However they are worded, all statements below give machine-learned estimates of the named method's results, not calculations or measurements. Some random noise has been added.

Property: binding energy (neutral pair relative to its separate neutral parts, positive if bound); system: a defect pair in germanium with the In_Ge substitutional defect next to interstitial W; ML-estimated HSE06 value: 1.3 eV.
We report the ML-estimated r2SCAN segregation energy for the Ti interstitial sitting between the EuSi2 (ThSi2 type) film and the Si(001) surface (remark: an idealized interface) as -2.2 eV.
Within ML-estimated r2SCAN, the solute segregation energy (energy with the dopant at its preferred interface site less that with it in the semiconductor) for the Bi_Si substitutional defect at the Tm (hcp)/SiGe(110) interface (remark: an idealized interface) comes to about -1.9 eV.
If you need the neutral-pair binding energy (positive when the pair is more stable than its separate neutral parts) for the Te_O substitutional defect directly beside Re on the Hf sublattice in Hf0.5Zr0.5O2 in hafnia's polar orthorhombic form, with Hf and Zr in alternate (001) planes, ML-estimated HSE06 gives about 2.3 eV.
For the nearest-neighbour configuration of Nb at an interstitial site and substitutional Se on the Si site in SiGe, ordered as zinc blende (the real alloy is random), the neutral-pair binding energy at the ML-estimated HSE06 level of theory is 0.6 eV.
With ML-estimated HSE06, the pairing energy (isolated neutral defects minus neutral pair, positive if bound) for the Pt interstitial as a nearest neighbour of H occupying one Si site in SiGe, ordered as zinc blende (the real alloy is random) is about 2.68 eV.
With the ML-estimated HSE06 functional, the neutral complex binding energy for the 1NN complex of the Ru interstitial with a single P atom replacing Ge in SiGe, ordered as zinc blende (the real alloy is random) works out to 0.4 eV.
Result for a single Ti interstitial at the buried interface of PtAl2-covered Si(110) (remark: an idealized interface), ML-estimated r2SCAN level, dopant segregation energy (best interface site relative to the semiconductor interior, negative if the interface is preferred): -2.6 eV.
If you need the pair dissociation energy (energy needed to split the neutral pair into isolated neutral defects) for an interstitial Al atom immediately neighbouring W on the Si sublattice in SiGe (F-43m), ML-estimated HSE06 gives 4.0 eV.
ML-estimated r2SCAN+rVV10 relaxed interfacial work of separation for Ta(110)/rock salt-type NaCl(001) with S at 5.2 atoms per nm² between film and substrate (remark: this method failed a lab check: a work of adhesion's change between two substrates): about 0.5 J/m2.
Question: For Tl(0001) deposited over 9.5e14 atoms/cm² of O on Ti2N(110) (anti-rutile structure) (remark: this method has passed no lab check, and failed one on pairs that react), what is the relaxed film-substrate work of separation in ML-estimated r2SCAN+rVV10? Answer: 0.8 J/m².
At the ML-estimated HSE06 level, the complex binding energy (sum of the two neutral formation energies minus that of the neutral pair) for the Sr_Ge substitutional defect paired with N at an interstitial site at nearest-neighbour distance in germanium is 2.1 eV.
[ML-estimated r2SCAN] The relaxed interfacial work of separation for an interface holding Mn impurities at 8.3e14 cm⁻² between Sb(0001) and Nb-ended NbB2(0001) (aluminium diboride structure) (remark: not checked against measurements) is 2.8 J/m².
With the ML-estimated HSE06 functional, the pairing energy (isolated neutral defects minus neutral pair, positive if bound) for one Cr atom in an interstitial position directly beside the Co interstitial in germanium works out to 0.89 eV.
The short answer is that the ML-estimated r2SCAN segregation energy per atom (most stable interface position minus a position inside the semiconductor) for the Sn/Si(110) heterointerface hosting Pd at an interstitial site (remark: an idealized interface) is -1.31 eV.
